# A fitted model's guesses for known or invented materials (not simulated directly)

When orthorhombic Ru₅Si₄ (ruthenium silicide) [No. 62] is calculated with ML-r2SCAN, the plasma energy is 2.57 eV.
We ran ML-r2SCAN on the TiZn₂/Si (110) interface and found that its specific interfacial energy is 0.50 J m⁻².
We ran ML-r2SCAN+rVV10 on Rb2OsI4Br2 [C2/m] and found that its hole effective mass mh* is 1.33 m_e.
We ran ML-r2SCAN with HSE06's shift on non-crystalline Si₃₁.₉Ta₄.₇Sr₂.₃O₂₇.₅N₃₃.₆ (remark: a learned potential made the glass; this method failed a lab check) and found that its predicted optical band gap Eg from the Tauc plot is 3.77 eV.
We ran ML-r2SCAN+rVV10 on PdSn3As [Imm2] and found that its ΔEf is -0.16 eV/atom.
We ran ML-r2SCAN with HSE06 band edges on the ZrIr₂/β-Ga₂O₃ (100) interface (remark: this method failed a lab check) and found that its Schottky barrier to the conduction band is 0.28 eV.
When a film of CuPd (110) on C49-type TiSi₂ (111) is calculated with ML-r2SCAN+rVV10 (remark: this method failed a lab check), the ideal work of separation is 3.42 J m⁻².
When orthorhombic Ca₂CeMoO₆ (calcium cerium molybdenum oxide) [No. 38] (temp. 300 K) is calculated with ML-r2SCAN+U, the κL (isotopically pure) is 3.9 W/(m·K).
When triclinic Mg₈Hg₃PdS₁₂ (magnesium mercury palladium sulfide) [No. 1] is calculated with ML-r2SCAN, the hole effective mass mh* is 3.16 m_e.
When Mo3Si on 4H-SiC(000-1) is calculated with ML-r2SCAN, the specific interfacial energy is 2.21 J m⁻².
We ran ML-r2SCAN with HSE06 band edges on a Ca-site vacancy (v_Ca) in orthorhombic Ca₂VN₃ (calcium vanadium nitride) [No. 36] (optimal growth conditions for forming the defect) (remark: further charges may be stable) and found that its formation energy with the Fermi level at midgap is 3.31 eV.
We ran ML-r2SCAN on the (001) surface of V4Hf5N10 [Cm] and found that its γ_surf is 1.71 J m⁻².
When non-crystalline S-Ge-Te (40 at.% Ge and 16 at.% Te, balance S) is calculated with ML-r2SCAN (remark: a learned potential made the glass), the static k value is 12.9.
We ran ML-vdW-DF3-opt2 on HgAl2Se2 [R-3m] and found that its ΔEf is -0.57 eV/atom.
When a-Nb₀.₈Zr₀.₂O₂.₄ in contact with GaAs is calculated with ML-r2SCAN with hybrid band edges (remark: a learned potential made the glass; this method failed a lab check), the conduction-band offset ΔEc (Nb₀.₈Zr₀.₂O₂.₄ relative to GaAs) is 0.66 eV.
When the Sr₂SnS₄ (010) (Ama2)/Ag (111) (Fm3̄m) interface is calculated with ML-r2SCAN+rVV10 (remark: this method failed a lab check), the ideal work of separation is 0.74 J m⁻².